Neither calculated nor measured, every value below is a machine-learned model's estimate of what the named method would find. Some random noise has been added.

Note on P substituting for O in the first coordination shell of the Ta_In substitutional defect in bixbyite In2O3: neutral binding energy (referenced to the two isolated neutral defects, positive if pairing is favoured) with ML-HSE06 is about 0.9 eV.
Based on ML-r2SCAN, the best-site segregation energy for C at an interstitial site placed at the VPd3-on-SiGe(001) interface (remark: an idealized interface) is estimated at -2.0 eV.
Note on the Pb(111)-on-TaN(10-10) (tungsten carbide structure) interface carrying H at 0.81 monolayer coverage (remark: not checked against measurements): work of separation after relaxation with ML-r2SCAN is 0.1 J/m².
When the EuSi2/SiGe(001) heterointerface hosting Pd at an interstitial site (remark: an idealized interface) is treated with ML-r2SCAN, the best-site segregation energy (interface minus semiconductor interior) is -2.00 eV.
Question: For the Sb(0001)/ZrO2-ended cubic perovskite-type BaZrO3(001) boundary decorated with O impurities at 2.4e14 cm⁻² (remark: this method failed a lab check: a work of adhesion's change between two substrates), what is the relaxed adhesion energy (work per area to split the interface, minimized over which surface keeps the impurity) in ML-r2SCAN+rVV10? Answer: about 0.44 J/m².
For an extra Ti atom between lattice sites in the interfacial region of YSi (CrB type)/SiGe(110) (remark: an idealized interface), the dopant segregation energy expected from ML-r2SCAN is -1.0 eV.
We report the ML-r2SCAN interfacial segregation energy for the Hf (hcp)/Ge(001) interface with an extra Mo atom between lattice sites (remark: an idealized interface) as -3.7 eV.
Method: ML-HSE06; property: neutral-pair binding energy (positive when the pair is more stable than its separate neutral parts); structure: the nearest-neighbour pair of a single Co atom replacing Ga and Fe substituting for Zn in crystalline InGaZnO4, with Ga and Zn ordered in rows; value: about 0.99 eV.
The ML-r2SCAN segregation energy (minimum dopant energy over interface sites minus its energy within the semiconductor) for the Sc_i defect in the interfacial region of Mg/Ge(001) (remark: an idealized interface) is about -0.9 eV.
Next is an interstitial Hf atom and a single F interstitial in adjacent positions in the GeO2 (P3121) lattice, where ML-HSE06 puts the pair binding strength (energy by which the neutral pair lies below its separate neutral constituents) at about 4.1 eV.
With ML-r2SCAN, the interfacial dopant segregation energy for the C-on-Si substitution at the junction of amorphous SiO1.22N0.52 and Si(001) (remark: an idealized interface; a learned potential made the glass) is about -0.71 eV.
The ML-r2SCAN value of the minimum segregation energy (interface minus semiconductor interior, at the most favourable site) for one Li atom in an interstitial position in the interfacial region of ScRu (relaxed from COD 1523180)/Si(111) (remark: an idealized interface) is -0.8 eV.
What does ML-HSE06 give for the association energy (energy released on pairing, with all species neutral) of a single Cr atom replacing Ca next to interstitial Sc in CaF2? 1.7 eV.
At the ML-HSE06 level, the neutral-state binding energy for Au at a site normally held by Si with substitutional Sc on the Ge site as its nearest neighbour in SiGe (F-43m) is 1.6 eV.
The work of separation after relaxation that ML-r2SCAN assigns to rutile-type SnO2(101) coated with Pt(111), with O impurities at 1.2e15 cm⁻² at the boundary (remark: not checked against measurements) is 0.07 J/m².
For the complex formed when one Cr atom in an interstitial position joins the dopant-decorated vacancy AsV in germanium, we find the ML-HSE06 neutral-interstitial binding energy to be 3.47 eV.
At the ML-r2SCAN level, the segregation energy (dopant energy at the best interface site minus that inside the semiconductor) for Mg at a site normally held by Ge sitting between the Cu (fcc) film and the Ge(110) surface (remark: an idealized interface) is -1.2 eV.
As for the nearest-neighbour pair of the Ru-on-Al substitution and one Cd atom in place of a host Al atom in AlAs (remark: all defects neutral), the pair binding energy with ML-HSE06 comes out at 0.7 eV.
